# ML estimates

According to ML-DFT (r2SCAN), Zr3Cu3Ag2Au4 [P2, no. 3] has a permittivity at 633 nm (ε1) of 3.3.
According to ML-DFT (r2SCAN), SrPt2AlSi [P4/nmm] has a permittivity at 633 nm (ε1) of -9.1.